Surrogate-model predictions

At the ML-r2SCAN+rVV10 level, Sb(0001) on Ti-ended CaTiO3(010) (orthorhombic perovskite structure) (remark: this method failed a lab check: a work of adhesion's change between two substrates) shows a work of separation of 0.4 J/m2.
At the ML-r2SCAN+rVV10 level, hexagonal YSF(10$\bar{1}$0) on tetragonal LaSF(001) shows a work of separation of 0.5 J/m2.
According to ML-r2SCAN+rVV10, cubic PrB$_{6}$(111) on hexagonal Hf$_{3}$Al$_{3}$C$_{5}$(0001) has a work of separation of 2.7 J/m2.
According to ML-r2SCAN+rVV10, Pm-3m YbHg(100) on Pm-3n Mo3Si(100) has a work of separation of 2.7 J/m2.